Surrogate-model predictions

wurtzite beryllium oxide, boron on the beryllium site adjacent to nickel in an interstitial position; surrogate hybrid DFT (HSE06); binding energy ((B_Be-Niᵢ)⁻¹ formed from B_Be⁻¹ + Niᵢ⁰, energy released on pairing) 1.86 eV
anatase TiO2 in I41/amd, Lu on Ti's site next to interstitial H; surrogate hybrid DFT (HSE06); binding energy ((Lu_Ti-Hᵢ)⁺¹ formed from Lu_Ti⁰ + Hᵢ⁺¹, energy released on pairing) -0.01 eV